According to ML-r2SCAN, a neutral Cu monovacancy in Rh2Mg3Cu2 intermetallic (Cmmm, no. 65) (Cu-rich regime) has a formation energy of 0.72 eV.

According to ML-r2SCAN, a neutral P monovacancy in Li2ScHfP3 (lithium scandium hafnium phosphide) (P21/c, no. 14) (P-rich regime) has a formation energy of 2.93 eV.

At the ML-r2SCAN+rVV10 level, a neutral F vacancy in Ta3Te5C3S5O10F2 (P21/c) (F-rich) shows a formation energy of 5.86 eV.

According to ML-r2SCAN, a neutral O monovacancy in Sr2Sc7Hf2In3C2O2N (P4mm, no. 99) (O-rich regime) has a formation energy of 6.83 eV.

According to ML-r2SCAN, a neutral Nb monovacancy in Nb3VO6 (niobium vanadium oxide) (P6322, no. 182) (Nb-rich regime) has a formation energy of 3.69 eV.

At the ML-r2SCAN level, a neutral Se monovacancy in Sn5SeS5 (C2/m, no. 12) (Se-rich regime) shows a formation energy of 1.60 eV.

At the ML-r2SCAN level, a neutral Al monovacancy in Ca3Al6Pt4Au2 intermetallic (Pma2, no. 28) (Al-rich regime) shows a formation energy of 1.83 eV.

At the ML-r2SCAN level, a neutral Ag vacancy in Ag2ZnSnS4 (P-42m) (Ag-rich) shows a formation energy of 0.75 eV.